Machine-learning estimates, not calculations

At the ML-HSE06 level, an In atom occupying a Ga site paired with a Zn_Ga substitution in β-Ga2O3 (remark: shallow levels aren't counted) shows a position of the 0/-1 level above the VBM of 0.98 eV. At the estimated HSE06 level, a complex of As substituting for Zr and a Ca atom occupying a Zr site in monoclinic ZrO2 in P21/c (remark: shallow levels aren't counted) shows an energy of the -3/-5 transition below the conduction band bottom of 0.24 eV. At the ML-HSE06 level, the Ag-on-Ge substitution immediately neighbouring the O interstitial in germanium shows a binding energy with pair and constituents neutral of 0.41 eV. According to surrogate HSE06, a single Se atom replacing O with interstitial Co as its nearest neighbour in rutile GeO2 (remark: shallow levels aren't counted) has a position of the +3/+2 level above the VBM of 0.73 eV. At the estimated HSE06 level, Ca on Ga's site next to Cl on P's site in zinc-blende GaP (remark: shallow levels aren't counted) shows a +1/0 ionization level above the VBM of 1.81 eV. At the ML-predicted HSE06 level, one Ga atom in place of a host Si atom and Au occupying one Ge site on neighbouring sites in zinc-blende SiGe in F-43m (an ordered alloy) shows a binding energy at E_F = mid-gap of 0.25 eV. At the estimated HSE06 level, Ag substituting for Ga next to Ca at a Ga site in alpha-GaN shows a binding energy (positive if they attract) (Ag_Ga(0) + Ca_Ga(-1) → Ag_Ga–Ca_Ga(-1)) of 0.28 eV. According to estimated HSE06, a complex of an As atom occupying a Si site and a Fe atom at an interstitial site in diamond cubic Si in Fd-3m has a binding energy of the pair in charge state +2 of -0.45 eV.